In place of calculations or measurements, all entries below give a machine-learned model's estimate of what the named method would yield. Some random noise has been added.

As for the Sc_Ge substitutional defect immediately neighbouring a single Pd interstitial in SiGe, the neutral-state binding energy with estimated HSE06 comes out at about 2.5 eV.
Here the energy of segregation (dopant at the optimal interface site minus dopant in the semiconductor) for a substitutional Sn atom at an interface site in the Mo/Si(001) stack (remark: an idealized interface) is given by estimated r2SCAN as -0.25 eV.
The estimated HSE06 functional places the interstitial trapping energy (energy before capture minus energy after, neutral charge states throughout) for one Cu atom in an interstitial position attached to a complex of one vacancy and three S on adjoining lattice sites in Ge (Fd-3m) at about 2.36 eV.
Note on a single Cu interstitial at the NbNi3 (relaxed from COD 1522733)/Si(111) interface (remark: an idealized interface): interface segregation energy (lowest-energy interface site minus semiconductor bulk site) with estimated r2SCAN is -1.33 eV.
For Ag(001) on BeAl2O4(100) (olivine structure) with 1/4 ML of S where the two meet (remark: not checked against measurements), we find the estimated r2SCAN relaxed film-substrate work of separation to be 1.06 J/m².
What does estimated r2SCAN give for the work of separation (relaxed separated slabs minus the joined interface, per unit area, with the impurity on its preferred side) of molybdenum disilicide-type MoSi2(110) covered first with 10.5 atoms/nm² of Mg and then with Bi(0001) (remark: not checked against measurements)? 0.58 J/m².
The table lists the estimated HSE06 neutral-pair binding energy (positive when the pair is more stable than its separate neutral parts) for H at an interstitial site and Pt occupying one W site on neighbouring sites in bulk 2H-WSe2 as 1.1 eV.
The estimated HSE06 number for the neutral-pair binding energy (positive when the pair is more stable than its separate neutral parts) of Hf at a site normally held by Al paired with the Sb-on-Al substitution at nearest-neighbour distance in θ-Al2O3 is 1.1 eV.
For the Na_i defect at an interface site in the EuSi2/Si(001) stack (remark: an idealized interface), the best-site segregation energy at the estimated r2SCAN level of theory is -2.0 eV.
The estimated HSE06 number for the defect binding energy (pair and separate parts all uncharged, positive means bound) of Ta at an interstitial site in the first coordination shell of a single Sb atom replacing Ge in SiGe, ordered as zinc blende (the real alloy is random) is 0.2 eV.
